Rough figures, taken from calculations and perturbed at random

formula & space group & case & functional & remark & result \\
\hline
α-Al2O3 & R-3c & nearest-neighbour configuration of the Ga-on-Al substitution and Si substituting for Al & approximate HSE06 & some electrons of Ga_Al–Si_Al(-3) may be the host's own; some electrons of Ga_Al(-2) may be the host's own & binding energy of the -3 complex 0.38 eV \\
4H-SiC & P63mc & O_i interstitial beside substitutional Cl on the C sublattice & approximate HSE06 & - & transition level above valence band (0/-1) 2.94 eV \\
HfZrO4 & Pc & 1NN complex of a single C atom replacing O with Mg occupying one Hf site, an ordered alloy & approximate HSE06 & the host may rearrange around C_O(+4) & pair binding energy (C_O(+4) + Mg_Hf(-2) → C_O–Mg_Hf(+2)) 3.16 eV \\
monoclinic HfO2 & P21/c & In_Hf-Sn_Hf complex & approximate HSE06 & - & pair binding energy (In_Hf(-1) + Sn_Hf(-2) → In_Hf–Sn_Hf(-3)) -0.11 eV \\